Estimates for ideal, clean interfaces

Crystal & Theory & Work of separation [J/m²] \\
\hline
P21/c MoO2(10-1) on P-6m2 NbN(10-10) & ML-r²SCAN+rVV10 & 1.64 \\
TiSb₂(101) on Ta₂Se(001) & ML-r²SCAN+rVV10 & 0.53 \\